Estimated by a model fitted to DFT

Si, diffusing Fe interstitials, q = +3, diamond-cubic by surrogate HSE06 → migration barrier 0.96 eV
TiO2 (P42/mnm), vacancy-mediated As diffusion, rutile, on O's site, paired with a vacancy of O, charge +1 by estimated HSE06 → migration energy 1.84 eV
Cu2O, diffusing Al interstitials, q = +3, cuprite by surrogate HSE06 → kinetic barrier to long-range diffusion 0.79 eV
Ge (Fd-3m), Ge-site Se with an adjacent Ge vacancy, q = +2, diamond-cubic by estimated HSE06 → migration barrier 1.52 eV
Pt, Au substituting Pt and migrating via a Pt vacancy, fcc by surrogate r2SCAN → diffusion barrier 1.39 eV
BN, diffusing Co interstitials in charge state +2, hexagonal by ML-estimated r2SCAN → migration energy 0.43 eV
rhombohedral YOF, diffusing As interstitials, q = -1 by ML-estimated HSE06 → rate-limiting migration barrier 1.14 eV
diamond, +2 state of interstitial Mo by ML-predicted r2SCAN → migration barrier 3.3 eV